largely disordered Hf₃La on top of a-Al₂O₃, with 4.5 interfacial O atoms per nm²; ML-r²SCAN (remark: a learned potential made the glass; this method failed a lab check); effective workfunction Φ_eff: 3.20 eV
AlSr on top of a-SiO₂; ML-r²SCAN (remark: a learned potential made the glass; this method failed a lab check); effective workfunction Φ_eff: 2.87 eV
PtRu on amorphous HfO2 with 7 O/nm² between them; ML-r²SCAN (remark: a learned potential made the glass; this method failed a lab check); effective workfunction Φ_eff: 6.03 eV
CaPb on top of a-Al₂O₃; ML-r²SCAN (remark: a learned potential made the glass; this method failed a lab check); effective workfunction Φ_eff: 3.35 eV
Ta₃Zn on top of a-HfO₂; ML-r²SCAN (remark: a learned potential made the glass; this method failed a lab check); effective workfunction Φ_eff: 3.77 eV
Mo3Ti on amorphous Al2O3; ML-r²SCAN (remark: a learned potential made the glass; this method failed a lab check); effective workfunction Φ_eff: 3.91 eV
crystalline MoTaC₂ on top of a-ZrO₂; ML-r²SCAN (remark: a learned potential made the glass; this method failed a lab check); effective workfunction Φ_eff: 4.08 eV
NbY on top of a-ZrO₂, with 2 interfacial O atoms per nm²; ML-r²SCAN (remark: a learned potential made the glass; this method failed a lab check); effective workfunction Φ_eff: 3.52 eV
Co₃Mo on top of a-Al₂O₃; ML-r²SCAN (remark: a learned potential made the glass; this method failed a lab check); effective workfunction Φ_eff: 4.33 eV
crystalline Ni₃Pt on top of a-HfSiO₄; ML-r²SCAN (remark: a learned potential made the glass; this method failed a lab check); effective workfunction Φ_eff: 5.04 eV
Mo₃Sb on top of a-HfO₂; ML-r²SCAN (remark: a learned potential made the glass; this method failed a lab check); effective workfunction Φ_eff: 4.12 eV
largely disordered PbRu on top of a-Al₂O₃, with 2 interfacial O atoms per nm²; ML-r²SCAN (remark: a learned potential made the glass; this method failed a lab check); effective workfunction Φ_eff: 4.61 eV
crystalline CuPt on amorphous Al2O3 with 2 O/nm² between them; ML-r²SCAN (remark: a learned potential made the glass; this method failed a lab check); effective workfunction Φ_eff: 5.74 eV
crystalline MoScN₂ on top of a-Al₂O₃, with 7 interfacial O atoms per nm²; ML-r²SCAN (remark: a learned potential made the glass; this method failed a lab check); effective workfunction Φ_eff: 5.15 eV
NiTa on amorphous Al2O3 with 2 O/nm² between them; ML-r²SCAN (remark: a learned potential made the glass; this method failed a lab check); effective workfunction Φ_eff: 4.15 eV
W₃Zr on top of a-HfSiO₄, with 4.5 interfacial O atoms per nm²; ML-r²SCAN (remark: a learned potential made the glass; this method failed a lab check); effective workfunction Φ_eff: 4.24 eV